# Approximate values from a learned model (not calculations)

compound	symmetry	case	method	remark	result
Pb2ZrTiO6	R3m	-	ML-HSE06	without LO-TO splitting	highest zone-center phonon 800 cm-1
In0.6875Al0.3125As0.5625P0.4375/In0.0625Al0.9375As on GaAs0.1875Sb0.8125(110)	-	-	ML-HSE06+SOC	this method failed a lab check	hole barrier from the first layer into the second 0.03 eV
film of TiN(001) on ZnGa2O4(001) (spinel type)	-	-	ML-r2SCAN+rVV10	this method failed a lab check	work of separation 1.87 J/m²
MgCaO2	R-3m	-	ML-HSEsol	-	static dielectric constant 14.1
NbSe2(0001) on Si(110), lattice match 2	-	-	ML-r2SCAN+rVV10	this method failed a lab check	work of separation 1.02 J/m²
BeHgSe2	#84	-	ML-r2SCAN+rVV10	-	hole mass 0.81 m_e
film of Sr(111) on ScN(001) (rock salt type)	-	-	ML-r2SCAN+rVV10 with HSE06 band edges	-	electron barrier -0.50 eV
a-Si18.6Te12.4Zr7.8O28.1N33	-	-	ML-r²SCAN	a learned potential made the glass	static dielectric constant 14.3
Ga2Cu2Te3S	#5	H interstitial defect, in the growth limit that most favours this defect	ML-r2SCAN+rVV10 with HSE06 band edges	further charges may be stable	formation energy with Fermi level in mid gap 1.83 eV
amorphous germanium-arsenic-tellurium-selenium (36 at.% Ge, 24 at.% As, 9 at.% Te and 31 at.% Se)	-	-	ML-r²SCAN	a learned potential made the glass	static dielectric constant 17.5
Ba6SiGeO2	#164	migration of the Ba interstitial, ion charge: 2, path: the easiest	ML-r2SCAN on a learned potential's paths	-	migration barrier 0.25 eV
AgInTe2	I-42d	interstitial Ag, in the growth that favours it most	ML-r2SCAN+rVV10 with HSE06 band edges	further charges may be stable	formation energy with Fermi level in mid gap 0.73 eV
TaPd2 on ZnS(001)	-	-	ML-r²SCAN	-	interface energy 1.02 J/m²
single-layer TiS3 in contact with TiS2	-	-	ML-r2SCAN+rVV10	-	unrelaxed work of separation 0.28 J/m²
BaCa3Al8	R3m	-	ML-r²SCAN	-	bulk modulus 55 GPa
MgCl2(0001) on TiAl3(101)	-	-	ML-r2SCAN+rVV10	this method failed a lab check	work of separation 0.23 J/m²
FeCaSbF	#129	Sb–Fe antisite pair, charge: 0	ML-r²SCAN	-	energy to exchange two nearby atoms 4.01 eV
amorphous La65Ba35 oxynitride with 30% N	-	-	ML-r2SCAN+rVV10	a learned potential made the glass	Young's modulus 50.9 GPa
Mo8CdZn7P24	#23	-	ML-HSE06	-	estimated band gap 0.24 eV
C19H16FeOS	P1	-	an ML model of an optimally tuned hybrid with spin-orbit coupling	-	estimated band gap 4.79 eV
Y3Ge5 on AlGaN2(10-10)	-	-	ML-r2SCAN with HSE06 band edges	this method failed a lab check	electron barrier 1.79 eV
amorphous SiO2/HfO2 with a mixed-oxide dipole layer (75% Ge, 25% Zr)	-	-	ML-r²SCAN	a learned potential made the glass; this method failed a lab check; the HfO2 is largely crystalline	threshold shift -0.076 V
monolayer phosphorene on Nb(100)	-	-	ML-r2SCAN+rVV10	-	unrelaxed work of separation 6.38 J/m²
a-(Ga0.48Al0.28In0.24)2O3	-	-	ML-r2SCAN+rVV10	a learned potential made the glass	formation energy -2.28 eV/atom